Hf8B2Te2C (C2/m) | ML-r²SCAN | formation energy -0.7 eV per atom
HgBe4Te5 (I-4) | ML-r²SCAN+rVV10 | hole mass 0.5 m_e
MgNi2Zr (P4/mmm) | ML-r²SCAN | plasma frequency 5.1 eV
Nb5SbSe3 (Cm) | ML-GGA-PBEsol | estimated band gap 0.0 eV
PtSe2 monolayer/Sc(0001) | ML-r²SCAN+rVV10 with HSE06 band edges (remark: this method failed a lab check) | electron barrier 1.4 eV
Cu2Ni2O5 (C2/c), T = 300 K | ML-r²SCAN+U | isotopically pure lattice thermal conductivity 15 W/(m K)
β-Al0.25In0.25Ga1.5O3–β-(In0.125Ga0.875)2O3 heterointerface (substrate: β-Al0.5In0.5GaO3(−201)) | an ML model of a dielectric-dependent hybrid + spin-orbit coupling (remark: this method failed a lab check) | hole barrier from the first layer into the second 0.0 eV
GaAlO3 (C2/m), Si_{Ga} | ML-DD-RSH-CAM (remark: further charges may be stable) | transition level above valence band (+1/0) 6.7 eV
MgPdF5 (P2_1/c) | ML-r²SCAN+U | electron effective mass 4 electron masses
Fm-3m CaTe(100) on R-3m SrCN2(01-12) | ML-r²SCAN+rVV10 (remark: this method failed a lab check) | work of separation 0.5 J/m²
P26H31Br3O6 (P1) | ML-HSE | estimated band gap 3.8 eV
Rh(111) deposited on paratellurite-structured TeO2(101) | ML-r²SCAN+rVV10 with HSE06 band edges | electron barrier 1.9 eV
PdSb2As3 (Cc), (010) facet | ML-RPBE | adsorption energy of H by RPBE 0.0 eV
Sc2HfN3 (I4/mmm), (001) surface | ML-r²SCAN | surface energy 1.5 J/m²
amorphous As47Si9Te44 | ML-r²SCAN+D3 (remark: a learned potential made the glass) | formation energy 0.1 eV/atom
Mg4Cd3Te2S5 (I-4m2) | ML-HSE | estimated band gap 2.0 eV
Nb2InN (P6_3/mmc) | ML-r²SCAN | phonon-limited resistivity at 300 K 32 μΩ cm
LaInO3–LaLuO3 heterointerface (substrate: PrScO3(001)) | an ML model of a dielectric-dependent hybrid + spin-orbit coupling (remark: this method failed a lab check) | hole barrier from the first layer into the second -0.2 eV
Cs2H2Te (C2/c), (20-1) facet | ML-r²SCAN+rVV10 | ionization energy 3.7 eV
LiAg3Re6Te3S8 (R-3c) | ML-r²SCAN | bulk modulus 40 GPa
ZrO2 with a Tl3Nb metal gate | ML-r²SCAN (remark: a learned potential made the glass; this method failed a lab check) | effective work function 4.0 eV
InP(001) covered by TaNi2 | ML-r²SCAN with HSE06 band edges (remark: this method failed a lab check) | electron barrier 0.4 eV
MgAu2F8 (C2/m) | ML-r²SCAN | mean lattice thermal conductivity with one isotope of each element at 300 K by the Boltzmann equation in r2SCAN 2.4 W/(m K)
SrLaF4 (Cm) | ML-r²SCAN+U+rVV10 | bulk modulus 73 GPa
Sb4AsSe3 (I4/mmm) | ML-r²SCAN+rVV10 | estimated band gap 0.0 eV
MoSi2N4 monolayer/Pb(110) | ML-r²SCAN+rVV10 | unrelaxed work of separation 0.3 J/m²
BaHf0.25Ti0.75O3–Ba0.5Pb0.5Hf0.5Ti0.5O3 heterointerface (substrate: BiIn0.75Lu0.25O3(001)) | an ML model of a dielectric-dependent hybrid + spin-orbit coupling (remark: this method failed a lab check) | hole barrier from the first layer into the second -0.4 eV
AlHf6N4 (Cmcm), (130) facet | ML-r²SCAN | work function 3.4 eV
C11H9ClN2O2 (P-1) | ML-r²SCANh | formation energy -0.2 eV per atom
InRhIrO6 (R3) | ML-r²SCAN | estimated band gap 0.0 eV
Si3N4 (P6_3/m), B_{Si} | ML-PBE0 (remark: further charges may be stable) | transition level above valence band (0/-1) 1.0 eV
NaScSeS (R3m) | ML-r²SCAN+rVV10 | estimated band gap 1.7 eV